Machine-learning estimates, not calculations

HfO2 (space group Pca21), La occupying one Hf site immediately neighbouring an extra Cu atom between lattice sites
functional: ML-HSE06
remark: shallow levels aren't counted
ε(-2/-4) above the valence band maximum: 5.98 eV

θ-Al2O3 (space group C2/m), Ta_Al-V_O pair
functional: ML-predicted HSE06
remark: shallow levels aren't counted
thermodynamic charge transition level (-1/-2) from the valence band: 6.23 eV